crystal, space group, case, method, solution energy relative to the elemental solute [eV]
cubic chromium metal, No. 229, dilute solid solution of cobalt, ML-DFT (r2SCAN), 0.55